gallium fluoride (0001)/SrAu2O4(100) was studied in ML-r2SCAN+rVV10 with HSE06 band edges, where its valence band offset (GaF3 relative to SrAu2O4) equals -3.93 eV.
Within ML-HSE, the (210) surface plane of rubidium sodium nickel fluoride (RbNa2NiF5) in #127 (from the bulk band edges) is found to have an E_vac − E_VBM of 6.94 eV.
Within ML-r²SCAN, the (0001) surface plane of lanthanum indium sulfide (LaIn2S4) in #187 is found to have a WF of 4.73 eV.
Within ML-r²SCAN, the (110) surface plane of calcium beryllium phosphide (Ca2BeP2) in #36 is found to have an E_vac − E_VBM of 3.58 eV.
amorphous Zn0.7Sc0.3O0.84N0.21 on 4H-SiC was studied in ML-r2SCAN with hybrid band edges (remark: a learned potential made the glass; this method failed a lab check), where its ΔEc (Zn0.7Sc0.3O0.84N0.21 minus 4H-SiC) equals -1.20 eV.
Within ML-r2SCAN+U, terbium chromate(V) in #139 (absolute temperature 300 K) is found to have an isotopically pure lattice thermal conductivity of 7.9 W m⁻¹ K⁻¹.
amorphous Si51Al30La10Y9 oxynitride with 6% N was studied in an ML model of a learned potential, where its density equals 3.20 g cm⁻³.
Within ML-HSE06 with spin–orbit coupling, a Hg0.5Zn0.5S0.625Te0.375/In0.8125Ga0.1875As0.75P0.25 heterostructure grown on InP(001) (remark: this method failed a lab check) is found to have a valence band offset (Hg0.5Zn0.5S0.625Te0.375 relative to In0.8125Ga0.1875As0.75P0.25) of -0.17 eV.
the interface between IrW and a-Al2O3 was studied in ML-r²SCAN (remark: a learned potential made the glass; this method failed a lab check), where its effective workfunction Φ_eff equals 4.47 eV.
a-SnO2–MgO–In2O3 (82.9 mol% SnO2, 13.5 mol% MgO, 3.6 mol% In2O3) was studied in ML-r2SCAN+rVV10 (remark: a learned potential made the glass), where its E_form equals -1.86 eV/atom.
Within ML-HSE06 with spin–orbit coupling, a cadmium selenide/In0.75Ga0.25As heterostructure grown on GaAs(110) (remark: this method failed a lab check) is found to have a valence band offset (CdSe relative to In0.75Ga0.25As) of -0.80 eV.
Within ML-r²SCAN, GeSi2N4 in #166 (remark: without LO-TO splitting) is found to have a highest phonon wavenumber at q = 0 (without LO–TO splitting) of 1046 1/cm.
Within ML-GGA-PBEsol, the (001) surface of RuP in Pnma is found to have a WF of 5.06 eV.
In6Zn23 in Fm-3m was studied in ML-r²SCAN, where its ρ(300 K) equals 20.5 μΩ-cm.
Within ML-r²SCAN, amorphous Al₃₈Ta₃.₃O₄₅.₈N₁₂.₉ (remark: a learned potential made the glass) is found to have an E_form of -2.62 eV/atom.
Within ML-r²SCAN, SrNi3P2 in Cmmm is found to have a modulus of elasticity in shear of 49.0 GPa.